Estimated by a model fitted to DFT

## monoclinic ZrO2 (P21/c), Si on O's site next to interstitial Cl
estimated DFT-HSE06 results
binding energy (positive if they attract) (Si_O(+6) + Cl_i(+1) → Si_O–Cl_i(+7)): -0.25 eV

## gallium nitride (GaN), complex of fluorine at an interstitial site and a substitutional silicon impurity at the nitrogen site
ML-DFT-HSE06 results
binding energy (positive if they attract) (Fermi level at the conduction band's bottom): -0.12 eV

## monoclinic hafnium oxide (P2_1/c), complex of a substitutional niobium impurity at the hafnium site and a substitutional molybdenum impurity at the hafnium site
estimated DFT-HSE06 results
binding energy (positive if they attract) (Mo_Hf(0) + Nb_Hf(+1) → Mo_Hf–Nb_Hf(+1)): 0.03 eV

## silicon (Si), complex of chromium at an interstitial site and a substitutional antimony dopant
estimated DFT-HSE06 results
binding energy (positive if they attract) (Sb_Si(+1) + Cr_i(0) → Sb_Si–Cr_i(+1)): 0.08 eV